In place of calculations or measurements, all entries below give a machine-learned model's estimate of what the named method would yield. Some random noise has been added.

With the estimated r2SCAN+rVV10 functional, the relaxed adhesion energy (work per area to split the interface, minimized over which surface keeps the impurity) for the Cu(001)/HfSiO4(101) (zircon structure) interface after the addition of 1.1e15 atoms/cm² of F (remark: this method failed a lab check: a work of adhesion's change between two substrates) works out to 1.25 J/m2.
For the work of adhesion (energy per area to part the interface into relaxed surfaces, leaving the impurity where the energy is lower) for TiN(001)/TaN-ended Ta2N(-12-11) (ε-Fe2N structure) with F at a dose of 4.9e14 cm^-2 between film and substrate (remark: this method has passed no lab check, and failed one on pairs that react), the estimated r2SCAN+rVV10 value is about 0.97 J/m2.
Entry for Sn(100) on lithiophosphate-type Li3PO4(110) with 6.1 atoms of S per square nanometre where the two meet (remark: this method failed a lab check: a work of adhesion's change between two substrates): estimated r2SCAN+rVV10 relaxed separation work (lower of the values for leaving the impurity on the film or on the substrate) = 0.3 J/m².
Going by estimated r2SCAN, the relaxed work of separation for Sb(0001) on RuB2(110) (ruthenium diboride structure) with 7.6 C atoms per square nanometre trapped beneath the film (remark: not checked against measurements) should be about 0.6 J/m2.
Here the relaxed separation work for an overlayer of Pd(111) on wolframite-type ZnWO4(010) with a sheet density of 6.6e14 S atoms per cm² at the buried interface (remark: not checked against measurements) is given by estimated r2SCAN as 0.12 J/m².
For Ir(001) deposited over S at 0.40 monolayer coverage on Y2O3(110) (bixbyite structure) (remark: not checked against measurements), the work of separation (relaxed, with the impurity staying on whichever surface gives the lower energy) expected from estimated r2SCAN is 0.56 J/m².
The estimated r2SCAN prediction for the relaxed work of separation of Au(111) on B-ended TiB2(0001) (aluminium diboride structure) with O at 5.4 atoms per nm² trapped beneath the film (remark: not checked against measurements) is 0.68 J/m2.
The relaxed work of separation (impurity left on the energetically preferred surface) for Re(0001) on NbN(001) (rock salt structure) with S impurities at 6.2e14 cm⁻² between them (remark: this method has passed no lab check, and failed one on pairs that react), according to estimated r2SCAN+rVV10, is about 0.73 J/m2.
Turning to the interface between Ir(111) and wurtzite-type ZnO(10-10) containing an amount of Cr equivalent to 0.62 ML (remark: not checked against measurements), the estimated r2SCAN work of separation amounts to 2.3 J/m².
As for the Ta(110)/tetragonal zirconia-type HfO2(101) stack with N at 3.0 atoms per nm² between the layers (remark: this method failed a lab check: a work of adhesion's change between two substrates), the work of separation with estimated r2SCAN+rVV10 comes out at about 2.3 J/m².
What does estimated r2SCAN+rVV10 give for the impurity-modified work of separation of B-ended CuAl2-type W2B(001) covered first with 8.1 atoms/nm² of P and then with Bi(0001) (remark: this method has passed no lab check, and failed one on pairs that react)? 0.4 J/m2.
As for Rh(111)/calcite-type CaCO3(10-14) with 2/3 ML of Mg between film and substrate (remark: this method failed a lab check: a work of adhesion's change between two substrates), the work of separation (relaxed, with the impurity staying on whichever surface gives the lower energy) with estimated r2SCAN+rVV10 comes out at about 0.8 J/m2.
The value we adopt for the estimated r2SCAN+rVV10 work of adhesion (energy per area to part the interface into relaxed surfaces, leaving the impurity where the energy is lower) of Bi(0001) in contact with Ta-ended 211 MAX-type Ta2AlC(0001) across an interface containing N at a dose of 9.0e14 cm^-2 (remark: this method has passed no lab check, and failed one on pairs that react) is 0.4 J/m2.
[estimated r2SCAN+rVV10] The relaxed film-substrate work of separation for the Ru(0001)/BaO-ended BaZrO3(001) (cubic perovskite structure) junction incorporating a sheet density of 9.5e14 N atoms per cm² (remark: this method failed a lab check: a work of adhesion's change between two substrates) is about 1.1 J/m2.
The estimated r2SCAN+rVV10 prediction for the work of separation after relaxation of the Pt(111)-on-tetragonal zirconia-type HfO2(101) interface carrying 2.2e14 atoms/cm² of B (remark: this method failed a lab check: a work of adhesion's change between two substrates) is about 1.7 J/m².
